Hf5MoO13 (hafnium molybdenum oxide) in P2/m, (011) surface by ML-RPBE -> adsorption energy of H by RPBE -0.6 eV
Fe2Rh5P in Pbam, (210) surface by an ML model of the study of adsorption in HSE06 (starting from r2SCAN's structures) -> adsorption energy of H by HSE06 -0.8 eV
Cr6AlC3 (chromium aluminum carbide) in Amm2, (122) surface by an ML model of the study of adsorption in HSE06+D4 (starting from r2SCAN's structures) -> adsorption energy of OH by HSE06+D4 -1.4 eV
Rb2MnAs2 (rubidium manganese arsenide) in Ibam, (021) surface by ML-RPBE -> adsorption energy of OH by RPBE -0.6 eV
SeCu3 (111) in Pm-3m by ML-RPBE -> adsorption energy of S by RPBE -0.2 eV
BaAl2Ge in Pm, (010) surface by ML-RPBE -> adsorption energy of CO by RPBE -0.7 eV
FeIr2 in Immm, (110) surface by an ML model of the study of adsorption in HSE06 (starting from r2SCAN's structures) -> adsorption energy of S by HSE06 -2.1 eV
Tb2ZrS5 (terbium zirconium sulfide) in Pnma, (100) surface by an ML model of the study of adsorption in HSE06 (starting from r2SCAN+rVV10's structures) -> adsorption energy of H by HSE06 0.7 eV
Fe2Co2As7P (110) in P2/m by ML-RPBE -> adsorption energy of N by RPBE 1.0 eV
Ce5Ge3C (12-1) in Pm by ML-RPBE -> adsorption energy of H by RPBE -0.7 eV
CdIn4As4S (11-20) in R3m by an ML model of the study of adsorption in HSE06 (starting from r2SCAN's structures) -> adsorption energy of O by HSE06 1.4 eV
WNi2Zn intermetallic in P4/mmm, (001) surface by ML-RPBE -> adsorption energy of N by RPBE -0.3 eV
Zr5Ru6Al intermetallic in Immm, (100) surface by ML-r²SCAN -> adsorption energy of H by r2SCAN -1.1 eV
SrHf15Si16 (strontium hafnium silicide) in Cm, (001) surface by ML-RPBE -> adsorption energy of Cl by RPBE -1.9 eV
ScMn6Sb6 in P6/mmm, (0001) surface by ML-RPBE -> adsorption energy of C by RPBE 2.5 eV
TaRuCu intermetallic in P-6m2, (11-21) surface by ML-BEEF-vdW, on RPBE's structures -> adsorption energy of O by BEEF-vdW -1.9 eV
Ba6PtIn2 in P21/c, (11-1) surface by ML-r²SCAN -> adsorption energy of O by r2SCAN -2.5 eV
Ni3Pd3As (nickel palladium arsenide) in Ia-3d, (110) surface by ML-RPBE -> adsorption energy of CO by RPBE -1.6 eV
NbNiSn intermetallic in Pnma, (011) surface by ML-RPBE -> adsorption energy of CO by RPBE -1.9 eV
Ag13Co3 intermetallic in P4/mmm, (101) surface by ML-RPBE -> adsorption energy of H by RPBE 0.0 eV
ZrTi in Amm2, (010) surface by an ML model of the study of adsorption in HSE06 (starting from r2SCAN's structures) -> adsorption energy of S by HSE06 -3.9 eV
CdInF5 (cadmium indium fluoride) in C2/c, (11-2) surface by an ML model of the study of adsorption in HSE06 (starting from r2SCAN's structures) -> adsorption energy of CO by HSE06 -0.3 eV
LiTaMoO6 (lithium tantalum molybdenum oxide) in Cmmm, (100) surface by ML-RPBE -> adsorption energy of H by RPBE -0.6 eV
Zn7In2Te9 (zinc indium telluride) in P3m1, (01-12) surface by ML-RPBE -> adsorption energy of H by RPBE 0.3 eV